Estimated by a model fitted to DFT

crystal, case, functional, result
Ge, defect pair of a substitutional La atom and a vanadium interstitial, ML-predicted HSE06, binding energy (positive if they attract) (between neutral defects) 1.26 eV
bulk hexagonal BN, C at a site normally held by B with W occupying one B site as its nearest neighbour, estimated HSE06, binding energy (positive if they attract) (C_B(0) + W_B(+1) → C_B–W_B(+1)) 0.7 eV